Approximate values from a learned model for materials that may not exist (not calculations)

At the ML-r²SCAN, quasi-harmonic to first order level, Ni15PtZn4 (space group R-3, rhombohedral) shows an average linear CTE at room temperature (r2SCAN) of 12.2 ppm/°C.
At the ML-DFT-HSE06 level, Ba12Be2Sn3Te2Se15 (space group I4, tetragonal) shows an electronic dielectric constant of 6.12.
According to ML-r²SCAN+rVV10, a film of orthorhombic LaInO3(100) on monoclinic As2Te3(001) (remark: this method failed a lab check) has a separation work of 0.54 J/m2.
At the ML-r²SCAN with hybrid band edges level, the GaN/amorphous Ge0.6Hf0.4O1.22N0.52 interface (remark: a learned potential made the glass; this method failed a lab check) shows an electron tunneling barrier of 1.13 eV.
According to ML-r²SCAN+rVV10, two-layer Fe(OH)2 (remark: this method failed a lab check) has an interfacial work of separation of 0.590 J/m2.
According to ML-r²SCAN+rVV10, the (110) surface of KAs (space group P212121) has a valence band maximum below the vacuum level of 2.16 eV.
At the ML-HSE06 with spin–orbit coupling level, the AlSb/In0.1875Ga0.8125As0.25Sb0.75 heterojunction grown on InP(001) (remark: this method failed a lab check) shows a conduction-band edge of In0.1875Ga0.8125As0.25Sb0.75 above that of AlSb of -0.29 eV.
At the ML-r²SCAN+rVV10 with HSE06 band edges level, P63/mmc Zr2InN(0001) on P63/mmc MoTe2(0001) (remark: this method failed a lab check) shows an n-type SBH of 0.40 eV.
According to ML-DFT-HSE06, Zn4H2SAt4 (space group P3m1) has a predicted electronic band gap of 2.33 eV.
At the ML-r²SCAN+rVV10 with HSE06 band edges level, 1L SnS on a Td-MoTe2 electrode (remark: this method failed a lab check) shows an n-type SBH of 1.62 eV.
According to ML-DFT-r2SCAN, a neutral Na vacancy in NaSrRe3NiHg (space group I4/mmm) (Na-rich) has an E_form of 1.16 eV.
According to ML-r²SCAN+rVV10, a film of cubic NiS(100) on cubic SrSe(100) (remark: this method failed a lab check) has a separation work of 0.62 J/m2.
At the ML-r²SCAN+rVV10 with HSE06 band edges level, a film of antiperovskite K3OI(100) on tetragonal LaOF(100) shows a valence-band edge of K3OI above that of LaOF of 1.58 eV.
At the ML-r²SCAN+rVV10 level, RhSi2Bi (space group P4/nmm, tetragonal) shows a ΔEf of -0.21 eV/atom.
According to ML-DFT-r2SCAN, VNi12CuZn2 (space group I4/mmm, tetragonal) has a Drude plasma energy ħΩ_p of 3.29 eV.
According to ML-r²SCAN+rVV10, amorphous 61.5HfO2–18.3Al2O3–20.1TiO2 (mol%) (remark: a learned potential made the glass) has a density (d) of 7.00 g/cc.
According to ML-r²SCAN+rVV10 with HSE06 band edges, 1L Sb2Te3 on a HfN(100) electrode (remark: this method failed a lab check) has an n-type SBH of -0.41 eV.
At the ML-DFT-r2SCAN level, the Ga–Zn exchange defect in BaZn2GaGe (space group I4mm, tetragonal) (charge: 0) shows a ΔE for site exchange of a nearby atom pair of 0.05 eV.
At the ML-r²SCAN+rVV10 level, Cu4SnO4 (space group P42/nmc, tetragonal) shows a predicted electronic band gap of 0.13 eV.
According to ML-DFT-HSE06, Cs2NiF4 (space group Pbam, orthorhombic) has an electronic dielectric constant of 2.31.
At the ML-DFT-r2SCAN level, CdZn3S4 (space group I-42m) (remark: without LO-TO splitting) shows a top zone-centre optical mode of 321 cm⁻¹.
At the ML-DFT-r2SCAN level, a neutral vacant Nd site (Va_Nd) in Al5O6(NdO3) (space group Cmc21, orthorhombic) (Nd-rich) shows an E_form of 14.90 eV.
According to ML-DFT-r2SCAN, ZrIr2/GaN(0001) has an interface energy of 1.16 J/m2.
According to ML-r²SCAN+rVV10, amorphous Si23Sb12Se65 (remark: a learned potential made the glass) has an energy of formation ΔEf of -0.34 eV/atom.
According to ML-r²SCAN+rVV10, 1L phosphorene on a Cd(0001) electrode has a rigid work of separation of 0.54 J/m2.
According to ML-DFT-r2SCAN, the Ca–Ge exchange defect in Ca2GeC (space group Cmcm, orthorhombic) (charge: 0) has a ΔE for site exchange of a nearby atom pair of 3.38 eV.
According to ML-DFT-r2SCAN, LiInTe2 (space group I-42d, tetragonal) has an electronic dielectric constant of 6.30.
At the ML-r²SCAN+rVV10 with HSE06 band edges level, a rhombohedral As(0001)/cubic BAs(100) Schottky contact (remark: this method failed a lab check) shows an n-type SBH of 1.34 eV.
According to ML-r²SCAN+rVV10, amorphous Ge31As43Se26 (remark: a learned potential made the glass) has an energy of formation ΔEf of 0.00 eV/atom.
According to ML-DFT-HSE06, Ba2Sr(BO3)2 (space group R-3, rhombohedral) has a predicted electronic band gap of 5.68 eV.
At the ML-r²SCAN+rVV10 level, the (010) surface of CsK2Na3W3S12 (space group Cc, monoclinic) shows a surface energy per unit area of 0.25 J/m2.
At the ML-DFT-r2SCAN level, Pd6BiTe (space group P4/mmm, tetragonal) shows a ΔEf of -0.20 eV/atom.